Neural-network predictions for real and hypothetical materials (not simulated directly).

When titanium substituting for niobium (Ti_{Nb}) in tetragonal lutetium niobium oxide (LuNbO₄) (I4₁/a) (optimal growth conditions for forming the defect) is calculated with ML-r²SCAN with HSE06 band edges (remark: further charges may be stable), the formation energy with Fermi level in mid gap is -0.50 eV.
When Hg3CdO4 (C2) is calculated with ML-HSE06, the electronic permittivity is 5.03.
When Co (0001) on a Re-ended ReB₂ (0001) substrate is calculated with ML-r²SCAN+rVV10 (remark: this method failed a lab check), the work of separation is 5.03 J/m².
When hexagonal lutetium tantalum nitride (LuTaN₂) (P6₃/mmc) is calculated with ML-r2SCAN, the shear modulus is 199 GPa.